Please note that all values here are machine-learned estimates of the indicated method's results, not actual calculations or measurements. Some random noise has been added.

Our estimated r²SCAN+rVV10 estimate of the work of separation (relaxed, with the impurity staying on whichever surface gives the lower energy) for a film of Sb(0001) on AlN(112̄0) with 7.5 atoms of O per square nanometre at the interface (remark: this method failed its lab check) is 0.8 J/m2.
Estimated HSE06 hybrid DFT | the complex formed by the vanadium interstitial and a native hafnium interstitial in hafnium(IV) oxide (HfO2) (Pca2_1) | binding energy (positive if they attract) (between neutral defects) | 0.33 eV
For the segregation energy per dopant atom of the Li interstitial at the interface that Si(001) forms with a-Y₂O₃ (remark: an idealized interface; a learned potential made the glass), estimated r2SCAN meta-GGA yields -1.7 eV.
What does estimated HSE06 hybrid DFT give for the binding energy of the complex (isolated defects minus complex) for neutral defects of Ni on Hf's site next to interstitial Cu in HfSiO4 (I41/amd)? 7.4 eV.
Estimated relaxed work of separation for Ru(0001) bonded to LiAlO₂(100) with 1.4e15 S atoms per square centimetre in between (remark: not checked against measurements) (estimated r2SCAN meta-GGA): 0.1 J/m2.
For reference, the estimated r²SCAN+rVV10 relaxed work of adhesion for YF₃(111) covered first with Cl at a coverage of 2/3 ML and then with In(101) (remark: this method failed a lab check: a work of adhesion's change between two substrates) is about 0.56 J/m2.
Q: What is the estimated HSE06 hybrid DFT interstitial binding energy (relative to the existing neutral cluster and a distant neutral interstitial, positive if bound) for the Zn_i defect held at the B2V complex in diamond-cubic Ge? A: about 4.5 eV.
When Bi(0001) bonded to WO₃(001) with S at 9.2 atoms per nm² in between (remark: not checked against measurements) is treated with estimated r2SCAN meta-GGA, the work of separation is 0.0 J/m2.
Result for Ni(111) on N-terminated Ta₂N(1̄21̄1) with an amount of Cl equivalent to 0.68 ML where the two meet (remark: not checked against measurements), estimated r2SCAN meta-GGA level, relaxed adhesion energy (work per area to split the interface, minimized over which surface keeps the impurity): about 1.18 J/m2.
The segregation energy per dopant atom that estimated r2SCAN meta-GGA assigns to a substitutional Zn atom at the interface of Ti₃Cu₄ on Si(110) (remark: an idealized interface) is about -1.6 eV.
Estimated relaxed film-substrate work of separation for an overlayer of Cu(001) on Ta₃N₅(110) with 4.4 atoms/nm² of C at the buried interface (remark: not checked against measurements) (estimated r2SCAN meta-GGA): 1.00 J/m2.
